These calculated values have been blurred a little, so none is exact

Calculations on the nearest-neighbour configuration of Mn occupying one Ga site and Zn on the Ga sublattice in wurtzite GaN with approximate HSE06 yield an energy of the 0/-1 transition above the valence band top of 0.63 eV. With approximate HSE06, we obtain for the F-on-O substitution paired with the O vacancy at nearest-neighbour distance in α-quartz SiO2 a thermodynamic charge transition level (0/-1) from the valence band of 5.24 eV. With approximate HSE06, we obtain for N substituting for S next to the F-on-S substitution in molybdenite (MoS2) (P63/mmc) a (0/-1) level measured from the valence band maximum of 0.87 eV. With approximate HSE06, we obtain for Si on Sc's site next to a vacancy of O in C-type Sc2O3 a transition level above valence band (+1/-1) of 4.51 eV. Calculations on the Li-on-Zn substitution next to a vacancy left by a missing Zn atom in zinc-blende ZnSe (F-43m) with approximate HSE06 (remark: Li_Zn–v_Zn can rearrange into a lower defect) yield a position of the -2/-3 level above the VBM of 1.85 eV. With approximate HSE06, we obtain for Ti replacing a Hf atom paired with an O interstitial in monoclinic HfO2 a ε(-3/-4) above the valence band maximum of 5.73 eV. With approximate HSE06, we obtain for the Ga_Sn-Zn_Sn complex in rutile SnO2 (remark: the host may rearrange around Ga_Sn–Zn_Sn(-1)) a transition level above valence band (-1/-2) of 1.98 eV. Calculations on the Ge_Si substitutional defect and Se on the Si sublattice side by side in silicon with approximate HSE06 yield a transition level for +2/+1 relative to the VBM of 0.64 eV. With approximate HSE06, we obtain for phosphorus in place of one silicon atom next to an extra, interstitial hydrogen atom in β-Si3N4 a thermodynamic +2/0 level above the valence band of 2.48 eV. With approximate HSE06, we obtain for a complex of germanium in place of one indium atom and magnesium in place of one indium atom in bixbyite In2O3 a transition level for +1/0 relative to the VBM of 0.21 eV. With approximate HSE06, we obtain for a S vacancy beside a Mo atom occupying a W site in bulk 2H-WS2 a location of ε(0/-1) above the valence band edge of 1.05 eV. Calculations on the Ti_Al substitutional defect as a nearest neighbour of substitutional Y on the Al site in wurtzite AlN with approximate HSE06 yield a 0/-1 charge-state transition energy above the VBM of 5.03 eV. With approximate HSE06, we obtain for substitutional Y on the Al site and the Al monovacancy side by side in corundum (Al2O3) (remark: Y_Al–v_Al(+1) can rearrange into a lower defect; the host may rearrange around Y_Al–v_Al(+1); Y_Al–v_Al can rearrange into a lower defect) a +1/0 level relative to the VBM of 0.86 eV. Calculations on the Fe_Ga-Li_i pair in monoclinic Ga2O3 with approximate HSE06 yield a transition level above valence band (+2/+1) of 0.26 eV. With approximate HSE06, we obtain for Sn at a site normally held by Ga in the first coordination shell of substitutional Si on the Ga site in crystalline InGaZnO4, with Ga and Zn ordered in rows (remark: at or just beyond a band edge in HSE06) a +2/0 level relative to the VBM of 2.76 eV. With approximate HSE06, we obtain for the Sr_La-Sr_La complex in hexagonal La2O3 (P-3m1) (remark: the host may rearrange around Sr_La–Sr_La(+1); a lower state of Sr_La–Sr_La(+1) may be missing; the host may rearrange around Sr_La–Sr_La(0)) a position of the +1/0 level above the VBM of 0.93 eV. Calculations on a complex of substitutional Si on the Ga site and a vacancy left by a missing Ga atom at nearest-neighbour separation in zinc-blende GaP (F-43m) with approximate HSE06 (remark: Si_Ga–v_Ga can rearrange into a lower defect) yield a ε(+1/0) referenced to the valence band edge of -0.13 eV. Calculations on a vacant selenium site in bulk 2H-WSe2 with approximate HSE06 yield a 0/-1 level relative to the VBM of 0.96 eV. Calculations on Y on the Hf sublattice with F substituting for O as its nearest neighbour in HfSiO4 (I41/amd) with approximate HSE06 (remark: the host may rearrange around F_O–Y_Hf(-2)) yield a (0/-2) level measured from the valence band maximum of 5.76 eV. With approximate HSE06, we obtain for P at a site normally held by C with the O-on-C substitution as its nearest neighbour in diamond a location of ε(0/-1) above the valence band edge of 2.54 eV. Calculations on Ag in place of one Zn atom in wurtzite ZnO with approximate HSE06 yield a ε(+1/0) referenced to the valence band edge of 0.09 eV. Calculations on a complex of substitutional Sc on the Zr sublattice and a Ti_Zr substitution in monoclinic ZrO2 (P21/c) with approximate HSE06 (remark: the host may rearrange around Sc_Zr–Ti_Zr(+1)) yield a transition level for +1/0 relative to the VBM of 0.3 eV. Calculations on an extra F atom between lattice sites paired with a single O interstitial at nearest-neighbour distance in germanium with approximate HSE06 yield a (+1/-1) level measured from the valence band maximum of 0.26 eV. Calculations on the La_Zr-V_O complex in HfZrO4 (Pc) (an ordered alloy) with approximate HSE06 yield a position of the +2/+1 level above the VBM of 0.04 eV. With approximate HSE06, we obtain for P at a site normally held by Si as a nearest neighbour of a single N interstitial in 4H-SiC a transition level above valence band (+2/+1) of 0.27 eV. With approximate HSE06, we obtain for F on O's site next to O on N's site in sinoite (Si2N2O) a transition level above valence band (0/-2) of 5.44 eV. With approximate HSE06, we obtain for Al substituting for Si paired with La in place of one Zr atom in zircon, ZrSiO4 a ε(-1/-2) above the valence band maximum of 1.02 eV. With approximate HSE06, we obtain for the Si vacancy and the Si monovacancy side by side in zinc-blende SiGe (F-43m) (an ordered alloy) (remark: v_Si–v_Si(0) can rearrange into a lower defect; v_Si–v_Si(-2) can rearrange into a lower defect; v_Si–v_Si can rearrange into a lower defect) a transition level above valence band (0/-2) of 0.85 eV.